A fitted model's guesses for known or invented materials (not calculations):

With ML-r²SCAN, without spin-orbit coupling, over all directions, we obtain for tetragonal Ba3Al2O6 [I4/mmm] a mean electron mass of 0.6 m_e.
Calculations on trigonal AgCdScCl6 [P-31c] with ML-r²SCAN+rVV10 yield a hole mass of 2.5 m_e.
Calculations on amorphous Se59Hf34As7 with ML-r²SCAN+rVV10 (remark: a learned potential made the glass) yield a density of 8.1 g/cm³.
Calculations on P on the As site (P(As)) in monoclinic MgGeAsP [Cc] (in the growth that favours it most) with ML-r²SCAN with HSE06 band edges (remark: further charges may be stable) yield a formation energy with Fermi level in mid gap of 0.0 eV.